* Ir4Al8B [I41/acd]: ML-DFT-r2SCAN minimum Drude plasma frequency over polarization directions 1.70 eV